Rough figures, taken from calculations and perturbed at random

* monoclinic ZrO2 (P21/c), Hf on Zr's site next to La on Zr's site: approximate HSE06 charge-state transition level (0/−1) referenced to the VBM 0.67 eV